All values below are estimates from a machine-learned model of what the named method would give, not calculations or measurements. Some random noise has been added.

ML-predicted r2SCAN | the Au(001)/YF3(111) (β-YF3 structure) stack with 9.2 atoms of F per square nanometre between the layers (remark: not checked against measurements) | impurity-modified work of separation | 0.8 J/m²
If you need the relaxed film-substrate work of separation for rock salt-type TiC(110) coated with K(110), with H at a dose of 5.9e14 cm^-2 at the boundary (remark: this method has passed no lab check, and failed one on pairs that react), ML-predicted r2SCAN+rVV10 gives 0.9 J/m2.
With the ML-predicted r2SCAN+rVV10 functional, the interfacial work of separation for the Au(111)/PdCoO2(01-12) (delafossite structure) junction incorporating O at a coverage of 0.83 ML (remark: this method has passed no lab check, and failed one on pairs that react) works out to about 0.6 J/m².
We consider β-YF3-type YF3(010) coated with TiAl(101), with F at 13.6 atoms per nm² at the boundary (remark: not checked against measurements), for which the ML-predicted r2SCAN relaxed separation work is 0.2 J/m².
Entry for CuAu(101) on MoO2(-101) (tugarinovite structure) with a sheet density of 2.8e14 H atoms per cm² trapped beneath the film (remark: this method has passed no lab check, and failed one on pairs that react): ML-predicted r2SCAN+rVV10 relaxed work of adhesion = 0.6 J/m2.
For a system consisting of an overlayer of Sn(100) on TaN(001) (rock salt structure) with a sheet density of 1.2e15 H atoms per cm² at the buried interface (remark: this method has passed no lab check, and failed one on pairs that react), the ML-predicted r2SCAN+rVV10 relaxed separation energy per unit area is 1.05 J/m².
For the Al(111)/CrB-type VB(101) interface with 2/3 ML of Cl (remark: not checked against measurements), the ML-predicted r2SCAN relaxed work of separation (impurity left on the energetically preferred surface) is 0.14 J/m².
The ML-predicted r2SCAN data give the work of separation (relaxed, with the impurity staying on whichever surface gives the lower energy) for a film of Al(111) on Ti-ended TiB2(0001) (aluminium diboride structure) with P at 2/3 monolayer coverage at the interface (remark: not checked against measurements) as 1.35 J/m2.
The ML-predicted r2SCAN+rVV10 relaxed separation work for the interface between Cr(110) and Y2O3(110) (bixbyite structure) containing 5.1e14 Cl atoms per square centimetre (remark: this method failed a lab check: a work of adhesion's change between two substrates) is 0.8 J/m².
The ML-predicted r2SCAN functional places the relaxed work of separation for Ir(001) deposited over 0.56 ML of H on TiO2-ended BaTiO3(001) (cubic perovskite structure) (remark: not checked against measurements) at 0.3 J/m2.
The table lists the ML-predicted r2SCAN+rVV10 separation energy per unit area (after relaxation, impurity kept on the side that minimizes the energy) for Cu(111) deposited over O at an areal density of 1.9 nm^-2 on BaO-ended cubic perovskite-type BaZrO3(001) (remark: this method failed a lab check: a work of adhesion's change between two substrates) as 0.9 J/m2.
ML-predicted r2SCAN+rVV10 relaxed separation work for Ir(111) bonded to rhombohedral MoB2-type MoB2(10-14) with H impurities at 7.1e14 cm⁻² in between (remark: this method has passed no lab check, and failed one on pairs that react): 2.6 J/m2.
The predicted relaxed work of separation (cost per unit area of detaching the film, with the impurity on the more favourable face) for MoB(112) (α-MoB structure) covered first with Cr impurities at 8.7e14 cm⁻² and then with Y(0001) (remark: this method has passed no lab check, and failed one on pairs that react), using ML-predicted r2SCAN+rVV10, is 3.8 J/m2.
